Estimates from a network trained on simulations for materials that may not exist (not simulated directly)

compound  symmetry  method  mean electron mass [electron masses]
KHMoO3  #2  ML-r²SCAN  5
Hf4FeSnO10  #14  ML-r²SCAN  3
Na2ZrSe3  #12  ML-r²SCAN+rVV10  0.9
KCaPO4  #11  ML-r²SCAN  0.5
Cd2PdO4  #55  ML-r²SCAN  1.0
KH2SeCl  Cm  ML-r²SCAN+rVV10  0.5
Bi2CuPdO6  #14  ML-r²SCAN  1.5
Li2HfCuF10  #1  ML-r²SCAN  15
RbScF4  #46  ML-r²SCAN  5
Li5TlO4  #61  ML-r²SCAN  0.5
CuGePS  R3m  ML-HSE06 with spin–orbit coupling  0.27
CaY4Si3O13  #173  ML-r²SCAN  2.1
CsCuSiS3  #20  ML-r²SCAN+rVV10  0.7
C26H30N8O6Mo2  #2  ML-r²SCAN+rVV10  10
ordered CsI0.2Br0.8  #71  ML-r²SCAN+rVV10  0.4
Sr2BeBi2  Pbcm  ML-r²SCAN+rVV10  0.5
CuY2GeO6  #1  ML-r²SCAN  13
BaAc4Sb6H6O20  #62  ML-r²SCAN  1.3
BaBCoTaO6  #1  ML-r²SCAN+U  8
Mg6Mn3Br14  #143  ML-r²SCAN+U+rVV10  5
Ta3V2MoO12  #166  ML-r²SCAN+U  2.7
C2H10ClN2O2P  #4  ML-r²SCAN+rVV10  1.5
Ba6Mo5AsO24  #2  ML-r²SCAN  24
VCdCl6  #225  ML-r²SCAN+U  4